This document contains no calculations or measurements, only machine-learned estimates of what each named method would give. Some random noise has been added.

In ML-predicted r2SCAN, the relaxed separation energy per unit area associated with a layer of K(110) on a substrate of wurtzite-type GaN(10-10) with C impurities at 3.9e14 cm⁻² sandwiched between them (remark: not checked against measurements) is 0.84 J/m2.
At the ML-predicted r2SCAN+rVV10 level, the interfacial work of separation (both surfaces relaxed, impurity retained by the one that binds it more strongly) for W(110) in contact with anti-rutile-type Ti2N(111) across an interface containing 8.3 atoms/nm² of N (remark: this method has passed no lab check, and failed one on pairs that react) is 3.17 J/m².
Question: For In(101)/HfO2(100) (polar orthorhombic hafnia structure) with an amount of B equivalent to 1/4 ML between film and substrate (remark: this method failed a lab check: a work of adhesion's change between two substrates), what is the relaxed interfacial work of separation in ML-predicted r2SCAN+rVV10? Answer: 0.6 J/m2.
Using ML-predicted r2SCAN+rVV10, we find that the relaxed work of separation for the TiAl(101)-on-ZrO2-ended cubic perovskite-type BaZrO3(001) interface carrying a sheet density of 1.3e15 F atoms per cm² (remark: this method failed a lab check: a work of adhesion's change between two substrates) is about 1.1 J/m2.
The interfacial work of separation (both surfaces relaxed, impurity retained by the one that binds it more strongly) for NiAl(110) deposited over Ti at a dose of 7.4e14 cm^-2 on K-ended cubic perovskite-type KMgF3(001) (remark: this method failed a lab check: a work of adhesion's change between two substrates), according to ML-predicted r2SCAN+rVV10, is about 0.91 J/m².
Here the relaxed work of separation for the TiN(001)/anti-CdI2-type Ta2C(01-11) junction incorporating C impurities at 5.7e14 cm⁻² (remark: not checked against measurements) is given by ML-predicted r2SCAN as about 1.1 J/m2.
ML-predicted r2SCAN+rVV10 relaxed work of separation (impurity left on the energetically preferred surface) for TiN(001) bonded to fluorite-type CaF2(110) with Cl impurities at 1.3e15 cm⁻² in between (remark: this method failed a lab check: a work of adhesion's change between two substrates): 0.43 J/m2.
For the Fe(110)/O-ended PdCoO2(0001) (delafossite structure) interface after the addition of 8.8e14 C atoms per square centimetre (remark: not checked against measurements), ML-predicted r2SCAN gives the work of separation after relaxation as about 2.21 J/m2.
For the Au(001)-on-bixbyite-type In2O3(110) interface carrying 2.8 atoms of B per square nanometre (remark: not checked against measurements), the ML-predicted r2SCAN work of adhesion (energy per area to part the interface into relaxed surfaces, leaving the impurity where the energy is lower) is about 0.7 J/m².
We report the ML-predicted r2SCAN+rVV10 work of separation for rock salt-type HfN(001) coated with NiAl(110), with S at a coverage of 0.81 ML at the boundary (remark: this method has passed no lab check, and failed one on pairs that react) as about 2.1 J/m².
With ML-predicted r2SCAN, the relaxed separation energy per unit area for the TiAl(101)/Pd-ended delafossite-type PdCoO2(0001) junction incorporating 5.8 atoms of Zr per square nanometre (remark: not checked against measurements) is 2.5 J/m².
Note that the ML-predicted r2SCAN+rVV10 relaxed separation work for the Ru(0001)/C-ended ζ-Fe2N-type W2C(110) junction incorporating an amount of Al equivalent to 0.16 ML (remark: this method has passed no lab check, and failed one on pairs that react) is 4.1 J/m2.
When an interface holding an amount of S equivalent to 0.56 ML between Al(111) and B-ended ZrB2(0001) (aluminium diboride structure) (remark: this method has passed no lab check, and failed one on pairs that react) is treated with ML-predicted r2SCAN+rVV10, the relaxed work of separation (cost per unit area of detaching the film, with the impurity on the more favourable face) is about 0.98 J/m2.
System: Pb(111) deposited over S at a coverage of 0.83 ML on ZrO2(-111) (baddeleyite structure) (remark: not checked against measurements); functional: ML-predicted r2SCAN; relaxed work of adhesion: about 0.2 J/m².
Method: ML-predicted r2SCAN+rVV10; property: interfacial work of separation (both surfaces relaxed, impurity retained by the one that binds it more strongly); structure: ReB2(11-20) (rhenium diboride structure) covered first with Si at a dose of 1.1e15 cm^-2 and then with Ag(111) (remark: this method has passed no lab check, and failed one on pairs that react); value: about 1.82 J/m2.
For the impurity-modified work of separation of the interface between Pt(111) and delafossite-type PdCoO2(01-12) containing S at 6.8 atoms per nm² (remark: not checked against measurements), ML-predicted r2SCAN yields 0.32 J/m².
Result for the TiN(001)/WB(112) (α-MoB structure) interface after the addition of 9.1 Zr atoms per square nanometre (remark: not checked against measurements), ML-predicted r2SCAN level, relaxed separation work: 2.1 J/m².
ML-predicted r2SCAN+rVV10 relaxed work of separation (impurity left on the energetically preferred surface) for FeSi-type CoSi(001) covered first with 1.1e15 S atoms per square centimetre and then with NiAl(110) (remark: this method has passed no lab check, and failed one on pairs that react): 1.3 J/m².
